Learned estimates of DFT results.

Ga-Mo compound Ga2Mo (space group C2/m); ML-DFT (r2SCAN); predicted VBM–CBM gap 0.00 eV